# Output of a DFT surrogate for possibly hypothetical materials (not calculations)

Task: estimate the ML-HSE06 result for Al on Pt's site in PtIn6Ge2O9 (space group Fm-3m) (remark: further charges may be stable).
Answer: transition level above valence band (0/-1) 1.79 eV

Q: What does ML-r²SCAN with HSE06 band edges give for I on the Se site in Th2Se5 (space group #60) (remark: further charges may be stable)?
A: The transition level above valence band (0/-1) is 1.30 eV.